Surrogate-model predictions for real and hypothetical materials (not simulated directly).

[ML-r²SCAN+U] LiCu2Ni3Mo3O14 (P1, triclinic): predicted E_g = 0.51 eV
[ML-DFT (r2SCAN)] SrPdSb (Pnma, orthorhombic): predicted E_g = 0.00 eV
[ML-DFT (r2SCAN)] CuTe (Pmmn, orthorhombic): predicted E_g = 0.00 eV
[ML-r²SCAN+rVV10] K3TlSnS4 (C2, monoclinic): predicted E_g = 2.68 eV